ML-r²SCAN predicts that amorphous Ta₅₆Cu₃₀Hf₁₄ alloy (remark: a learned potential made the glass) has a formation energy per atom of 0.1 eV per atom.
ML-r2SCAN+U gives Rb2LiTiF6 [Immm] a modulus of rigidity (G) of 23 GPa.
ML-r2SCAN+U predicts that SrCaZn₃Cu₃O₈ [P1] has a predicted Eg of 1.1 eV.
ML-r²SCAN gives Cd3ZnTe4 [P31] a direction-averaged phonon thermal conductivity of the isotopically pure crystal at 300 K from the Boltzmann transport equation with r2SCAN of 3 W/(m·K).
ML-r2SCAN with HSE06 band edges gives the Ti_Mg defect in Mg₂ZnS₃ [Cc] (defect formation energy minimized over growth conditions) (remark: further charges may be stable) an E_form (EF at midgap) of 0.9 eV.
ML-r2SCAN with HSE06's shift gives amorphous Hf82Al14Pt4 oxide (remark: a learned potential made the glass; this method failed a lab check) a predicted Tauc gap of 5.0 eV.
ML-r2SCAN+rVV10 predicts that a KF(100)/Mg₂Si(110) stack (remark: this method failed a lab check) has a work of interfacial separation of 0.5 J/m^2.
ML-HSE06 on a learned potential's paths gives migration of the Li vacancy in LiCaP [P6̄m2] (ion charge: 2, path: the easiest) a migration energy of 0.8 eV.
an ML model of an optimally tuned hybrid with spin-orbit coupling gives NaSrBS₃ [Pnma] a predicted Eg of 4.5 eV.
ML-r²SCAN gives Ba₃AlInO₆ [P1] a conduction-band effective mass of 0.5 m0.
ML-r2SCAN+rVV10 gives amorphous B60Si19Al12Ti9 oxide (remark: a learned potential made the glass) a formation energy per atom of -2.7 eV per atom.
ML-HSE06 gives Cd3ZnS4 [P-43m] a high-frequency dielectric constant of 5.2.
ML-r²SCAN gives the (001) surface of CuPO3Br [P-1] (from the bulk band edges) an ionization potential of 7.0 eV.
ML-LDA gives the YSbO₄(010) surface [C2/c] an ionization potential of 8.0 eV.
ML-r2SCAN+rVV10 predicts that Pd₃Ta₅Te [P4̄m2] has a modulus of rigidity (G) of 42 GPa.
ML-r2SCAN with HSE06's shift predicts that amorphous 80Bi₂O₃·20Al₂O₃ (remark: a learned potential made the glass; this method failed a lab check) has a predicted Tauc gap of 3.2 eV.
ML-r2SCAN+rVV10 with HSE06 band edges gives P63/mmc AuSn(10-10) on C2/m Lu2Si2O7(010), fit 2 (remark: this method failed a lab check) an n-type Schottky barrier of 3.1 eV.
ML-r2SCAN+rVV10 predicts that MgGa₂SiN₄ [Pmn2₁] has a modulus of rigidity (G) of 111 GPa.
ML-r²SCAN gives Li4HP5O15 [P-1] an effective hole mass of 20 m0.
ML-DD-r2SCANH with spin-orbit coupling predicts that ZnAlWO4 [R3m] has a predicted Eg of 2.5 eV.
ML-HSE06 gives the Zn_Cu defect in copper aluminum sulfide (CuAlS₂) [I4̄2d] (remark: further charges may be stable) a trap level Et − Ev (+/0) of 2.8 eV.
ML-HSE06 predicts that the (010) surface of Cd2BeTe3 [Cmc21] (from the bulk band edges) has an ionization potential of 5.6 eV.
ML-r²SCAN gives RuFeCo₂Ge₄ [C2/m] a predicted Eg of 0.0 eV.
ML-r2SCAN+rVV10 gives Ba₂SiTe₂S₂ [C2/m] an E_f of -1.6 eV per atom.
ML-r²SCAN predicts that the (001) surface of Ca4ScMg5 [P4/mmm] has a γ_surf of 0.7 J/m^2.
ML-r2SCAN+rVV10 gives Rh(111) deposited on scheelite-type PbWO₄(101) (remark: this method failed a lab check) a work of separation (WoS) of 0.9 J/m^2.
ML-r2SCAN+U gives Na₂FeMoO₄ [P2/m] a conduction-band effective mass of 4 m0.
ML-r2SCAN+U predicts that Mg₃SiO₆ [P1] has a predicted Eg of 4.1 eV.
ML-r²SCAN predicts that amorphous Sr56As39Y5 oxynitride with 20% N (remark: a learned potential made the glass) has a predicted band gap Eg including band-tail states of 2.8 eV.
ML-r2SCAN+rVV10 predicts that a Hf₃Ge(100)/SiO₂(100) (P4₁2₁2) stack (remark: this method failed a lab check) has a work of interfacial separation of 3.6 J/m^2.
ML-HSE06 gives Ag₂Se₂O₇ [Pnma] a predicted Eg of 2.6 eV.
ML-r²SCAN gives Mo as a dilute alloying solute in silicon (Si) [I4₁/amd] an enthalpy of solution from the pure element of 0.8 eV.